NbZn2SnPO9 (P-1), at 300 K / ML-DFT-r2SCAN / κ-weighted median phonon relaxation time: 6 ps
monoclinic RuLaMg2O6(10-1) slab (P21/c, no. 14) / ML-DFT-r2SCAN / energy of occupied surface states above the valence band maximum: 0.31 eV
Gd$_{2}$Zr$_{2}$O$_{7}$ (P4$_{1}$2$_{1}$2, tetragonal) / ML-DFT-r2SCAN / largest phonon DOS gap: 40 cm-1
Hf$_{6}$Zr$_{3}$O (Cmc2$_{1}$, orthorhombic) / ML-DFT-r2SCAN / total magnetic moment per atom: 0.00 μ_B/atom
rhombohedral ZrCl$_{2}$ (0001)/cubic BaTe (100) interface, lattice match 2 / ML-r²SCAN+rVV10 / interface dipole: 0.0 eV
HgMg$_{3}$O$_{4}$ (Pmn2$_{1}$, orthorhombic), T = 300 K / ML-DFT-r2SCAN / frequency at 50% cumulative lattice thermal conductivity: 56 cm-1
Co6NiC2 (P-62m) / ML-DFT-r2SCAN / ε$_{2}$ at 1 eV excluding the intraband (Drude) term: 48
Sc6C2Ga3 (I4/mmm) / ML-DFT-r2SCAN / ε$_{2}$ at 0.5 eV excluding the intraband (Drude) term: 27
NpSn$_{2}$Ge$_{2}$ (I4/mmm, tetragonal) / ML-DFT-r2SCAN / reflectance at a wavelength of 650 nm: 65 %
CaGa2Si2 (P-3m1) / ML-DFT-r2SCAN / minimum unscreened ħω_p over polarizations: 2.4 eV
BaCaS2 (R-3m) / ML-r²SCAN+rVV10 / pressure derivative of the band gap: -41 meV/GPa
Ti$_{28}$Cu$_{12}$Ge$_{2}$C$_{21}$ (P$\bar{3}$, trigonal) / ML-DFT-r2SCAN / total magnetic moment per atom: 0.00 μ_B/atom